Machine-learning estimates, not calculations

ML-predicted HSE06 gives germanium substituting for silicon paired with antimony replacing a silicon atom in alpha-quartz SiO2 (space group P3221) a Fermi-level-dependent binding energy at mid-gap of -0.01 eV.
ML-estimated HSE06 gives a Cu_i interstitial paired with an extra, interstitial Fe atom in m-HfO2 a binding energy of the pair in charge state +1 of 0.48 eV.